Estimates, from a fitted model

Columns: ML-estimated band gap [eV]; ML-estimated highest zone-center phonon frequency [cm-1]; ML-estimated coefficient of thermal conductivity [W m⁻¹ K⁻¹]; ML-estimated elastic modulus [gigapascals]; ML-estimated hardness [GPa]
CaV4O11 (P6322) 2.04, 986, 2.33, 92, 6.7
Nd$_{2}$SCl$_{4}$ 4.29, 313, 0.97, 57, 1.6
copper sodium bismuth oxide CuNaBi$_{5}$O$_{9}$ 1.81, 645, 1.23, 75, 3.7
SbHSe$_{3}$ 1.57, 1220, 1.11, 22.6, 1.0
Tl$_{2}$FeGe$_{3}$Te$_{8}$ 0.66, 266, 0.53, 29.3, 1.2
orthorhombic CsPbI$_{0.17}$Cl$_{2.83}$ (No. 62) 2.74, 200, 0.306, 22.0, 0.53
GaBiTeCl4 (I-4) 2.20, 346, 0.54, 20.6, 1.0
Co2Ca0.97Pb0.03Pd3O6 0.59, 642, 4.29, 144, 7.7
K0.04Cs0.96PrS2 3.53, 251, 1.56, 60, 2.0
monoclinic Ti$_{6}$H$_{2}$S$_{13}$ (No. 12) 0.67, 1103, 1.58, 60, 2.7
Ba$_{2}$SiSe$_{2}$O$_{2}$ 3.56, 904, 1.28, 56, 2.9
lutetium praseodymium vanadium oxide Lu$_{0.69}$Pr$_{0.31}$VO$_{4}$ 3.48, 906, 5.9, 130, 6.7
Sr$_{7}$CaHfPtO$_{12}$ 2.74, 652, 1.51, 148, 7.2
PtSeS 0.85, 325, 15.4, 78, 2.1
cesium tin bismuth sulfide Cs$_{2}$Sn$_{3}$Bi$_{2}$S$_{10}$ 1.83, 366, 0.58, 38.2, 1.3
tin calcium selenide Sn$_{0.17}$Ca$_{0.83}$Se 2.30, 207, 1.49, 78, 2.4